Please note that all values here are machine-learned estimates of the indicated method's results, not actual calculations or measurements. Some random noise has been added.

When a nearest-neighbor Be_Zn–Li_In pair in indium gallium zinc oxide (InGaZnO₄) (P2/m, ordered arrangement of the alloy atoms) is treated with ML-HSE06 hybrid DFT, the complex binding energy for neutral pair from neutral constituents (positive = bound) is 0.5 eV.
For WS2 monolayer with the N_S substitutional defect sitting right next to copper at a site normally held by W (remark: all defects neutral), we find the ML-HSE06 hybrid DFT defect-pair binding energy to be 0.86 eV.
Density functional theory with ML-HSE06 hybrid DFT puts the pair binding energy for neutral pair from neutral constituents (energy cost of separating the pair) for a Bi–Mn defect pair (Bi_Ga–Mnᵢ) in CuAu-I ordered GaInAs₂ (P4̄m2, alloy with ordered site occupancy) at 0.5 eV.
Density functional theory with ML-HSE06 hybrid DFT puts the pair stabilization energy (energy saved by combining two neutral defects into a neutral complex) for the vanadium adatom and a single phosphorus atom replacing S side by side in WS2 monolayer at about 2.6 eV.
The predicted pair binding energy (neutral pair from neutral constituents, energy cost of separating the pair) for a pair made of a Zr substitutional on Be and a Se substitutional on O in wurtzite BeO, using ML-HSE06 hybrid DFT, is about -0.2 eV.
Note on a Mnᵢ-Sr_{Ti} pair in anatase titanium dioxide: E_b (neutral pair from neutral constituents, positive means attraction) with ML-HSE06 hybrid DFT is 3.9 eV.
[ML-HSE06 hybrid DFT] The pair binding energy (> 0 is attractive) for neutral defects for a selenium substitutional on oxygen neighboring a nickel substitutional on silicon in hafnium silicate (I4₁/amd, no. 141) is 2.4 eV.
The binding energy Eb (neutral pair from neutral constituents, positive = bound) that ML-HSE06 hybrid DFT assigns to the (N_O–C_i) defect complex in cuprite (Cu2O) is 1.2 eV.
Method: ML-HSE06 hybrid DFT; property: association energy (energy released on pairing) for neutral pair from neutral constituents; structure: an interstitial chlorine atom adjacent to an indium vacancy in CuAu-I ordered InGaAs2 (P-4m2, an ordered alloy); value: about 1.4 eV.
Estimated binding energy (cost of moving the two defects far apart, all species neutral) for the first-neighbour pair formed by one antimony atom in place of a host Se atom and the rhenium-on-Mo substitution in MoSe2 monolayer (ML-HSE06 hybrid DFT): 1.1 eV.
Question: For the Te_O–B_i complex in beta-gallia, what is the pair binding energy (neutral defects, energy cost of separating the pair) in ML-HSE06 hybrid DFT? Answer: -1.99 eV.
ML-HSE06 hybrid DFT pair binding energy (positive means attraction) for neutral defects for an Al interstitial defect adjacent to Ru on the Sn site in cassiterite (tin(IV) oxide): 2.7 eV.
In this work, the pairing energy (neutral pair from neutral constituents, isolated defects minus complex) for a Mo–Fe defect pair (Mo_Ti–Fe_i) in anatase (TiO2) at the ML-HSE06 hybrid DFT level is 2.13 eV.
The predicted binding energy (positive if they attract) (between neutral defects) for a defect pair of fluorine at the arsenic position and a nitrogen interstitial defect in zinc-blende BAs, using ML-HSE06 hybrid DFT, is about 3.88 eV.
When the Si_Zn–Na_i complex in zinc-blende ZnTe is treated with ML-HSE06 hybrid DFT, the complex binding energy (> 0 is attractive) for neutral defects is about 0.2 eV.
